Machine-learning estimates, not calculations

crystal, case, functional, result
monoclinic ZrO2, B on Zr's site next to interstitial C, surrogate HSE06, binding energy with pair and constituents neutral 4.77 eV
monoclinic HfO2, nearest-neighbor pair of a Ni atom at an interstitial site and a F interstitial, ML-HSE06, binding energy (positive if they attract) (between neutral defects) 2.64 eV
4H-SiC, Ti on Si's site next to Zn on Si's site, ML-predicted HSE06, complex binding energy with E_F at the conduction band's bottom 0.06 eV
silicon, interstitial Cl next to interstitial Mn, ML-HSE06, binding energy (attraction positive) for Cl_i(+1) + Mn_i(0) → Cl_i–Mn_i(+1) 0.99 eV